Crystal, Symmetry, System, Functional, Remark, Result
amorphous Hf46Sr32La12Mg10 oxide, -, -, ML-r2SCAN+rVV10, a learned potential made the glass, Young's modulus 93 GPa
zirconium silicide Zr8Si, C2/m, (111) slab, ML-DFT (PBEsol), -, surface energy 1.85 J/m²
MnB4 (manganese tetraboride), P63/mmc, -, ML-DFT (PBEsol), -, bulk resistivity at room temperature 15.1 μΩ·cm
cubic BaO(100)/tetragonal AlGaAs2(001) [zincblende (100)] interface, -, -, ML-r2SCAN+rVV10, this method failed a lab check, ideal work of separation (W_sep) 1.19 J/m²
(011)-oriented C14H10N4 surface, P21/c, -, ML-r2SCAN+rVV10, -, surface energy 0.14 J/m²
IrO2(110) contact to 1L-HfSe2, -, -, ML-r2SCAN+rVV10 with HSE06 band edges, this method failed a lab check, electron barrier height 0.87 eV
Ni6As4OS, P1, -, ML-DFT (r2SCAN), -, formation energy -0.36 eV atom⁻¹
Mg3HgTe4, P-43m, Ge on Te's site, "an ML model of the study of a defect (r2SCAN+rVV10, against HSE06's band edges)", further charges may be stable, "defect formation energy E_f (EF at midgap, most favorable chemical potentials) 3.05 eV"
amorphous B84La16 oxynitride with 19% N, -, -, ML-DFT (r2SCAN), a learned potential made the glass, DC dielectric constant 7.7
WC, P-6m2, -, ML-DFT (r2SCAN), without LO-TO splitting, ω_max(Γ) 607 1/cm
"PbZrxSn1−xO3 (x = 0.75)/SrZrO3 heterostructure, strained to LSAT (001)", -, -, an ML model of a dielectric-dependent hybrid + SOC, this method failed a lab check, CBM of SrZrO3 relative to PbZr0.75Sn0.25O3 1.58 eV
PbMg16Hf15N32, P-4m2, -, ML-hybrid DFT (HSE06), -, estimated band gap 1.92 eV
C21H15FO, C2, -, ML-hybrid DFT (HSE06), -, estimated band gap 3.47 eV
Ca-Ag-In compound CaAgIn6, P4/mmm, -, ML-DFT (r2SCAN), -, ħω_p 5.05 eV
Na9Hf2Sc3Sb6Se24, C2/m, at 300 K, ML-r2SCAN+rVV10, -, lattice thermal conductivity κ_pure of isotopically pure material 0.97 W m⁻¹ K⁻¹
SbTeI (antimony telluride iodide), C2/m, -, ML-r2SCAN and HSE06, -, high-frequency relative permittivity 10.5
Mg(0001) contact to 1L-α-In2Se3 (tetrahedral In down), -, -, ML-r2SCAN+rVV10, -, work of separation without relaxation 1.00 J/m²
ZnAt4, P-3m1, -, ML-DFT (r2SCAN), -, G-modulus 4.69 GPa
yttrium scandium sulfide YScS3, Pnma, -, ML-DFT (r2SCAN), -, K0 82 GPa
"non-crystalline HfO2–Ta2O5 (85.7 mol% HfO2, 14.3 mol% Ta2O5)", -, -, ML-r2SCAN with HSE06's shift, a learned potential made the glass; this method failed a lab check, estimated Tauc-plot optical bandgap 4.96 eV
Nb2As, Pnnm, (110) surface, ML-r2SCAN+rVV10, -, surface energy 2.08 J/m²
yttrium in molybdenum at 600 K, -, -, ML-DFT (r2SCAN), -, grain boundary segregation free energy -1.44 eV
ErAl3N4, Cm, Sm on Er's site, "an ML model of the study of a defect (r2SCAN, against HSE06's band edges)", further charges may be stable, "defect formation energy E_f (EF at midgap, most favorable chemical potentials) 0.53 eV"
non-crystalline SiO2-Y2O3 (molar ratio 90.1:9.9), -, -, ML-r2SCAN with HSE06's shift, a learned potential made the glass; this method failed a lab check, estimated Tauc-plot optical bandgap 6.67 eV
"Fm-3m Ar(100) on R-3c Al2O3(01-12), fit 3", -, -, ML-r2SCAN+rVV10, this method failed a lab check, ideal work of separation (W_sep) 0.18 J/m²
Hf3NbSn16C5N15, Pccm, -, ML-DFT (r2SCAN), -, bulk resistivity at room temperature 39.7 μΩ·cm
Ba3Sn3Se4S10, I-4, -, ML-r2SCAN+rVV10, -, hole effective mass mp* 3.3 m0
β-Al1.5In0.5O3/β-AlIn0.5Ga0.5O3 on β-Al1.5Ga0.5O3(001), -, -, an ML model of a dielectric-dependent hybrid + SOC, this method failed a lab check, CBM of β-AlIn0.5Ga0.5O3 relative to β-Al1.5In0.5O3 -0.75 eV
Y7InS5, Cmcm, -, ML-r2SCAN+D4, -, K0 86 GPa
lutetium yttrium molybdenum oxide LuY15Mo16O48, Cm, -, ML-r2SCAN+U, -, hole effective mass mp* 8.0 m0
"GaAs/InP1−xSbx (x = 0.3125) heterostructure, strained to GaAs0.3125Sb0.6875 (001)", -, -, ML-HSE06 + SOC, this method failed a lab check, VBM of GaAs relative to InP0.6875Sb0.3125 -0.01 eV
SrSi2O5, Cmm2, -, ML-DFT (r2SCAN), -, "κL (avg., isotopically pure, 300 K, r2SCAN-BTE) 3.15 W m⁻¹ K⁻¹"